ML-r²SCAN gives La3NiBiS7 [P63] an elastic constant (C11) of 97 GPa. ML-r²SCAN predicts that LaPd4In6 [F-43m] has a hydrostatic bulk modulus of 92 GPa. ML-r²SCAN gives Ta7Pt6 [R-3m] an absorption of a small sphere in water (400 to 700 nm) of 11.7 μm²/μm³. ML-r²SCAN gives YbSmSn2Pd [P-6] a wavelength (dip in reflectance) of 522 nm. ML-r²SCAN predicts that tetragonal NbRu3Ge2C2 [P4/mmm] has a mean interband ε2 from 800 to 2500 nm of 30.1. ML-r²SCAN predicts that tetragonal Al2ZnPd [P4/mmm] has an interband ε2 (0.5 eV) of 47. ML-r²SCAN+rVV10 predicts that orthorhombic Sr3Se2O [Cmcm] has a Poisson ratio of 0.281. ML-r²SCAN gives monoclinic Ru3Sr2B5 [Cm] an interband ε2 (1.25 eV) of 13.1.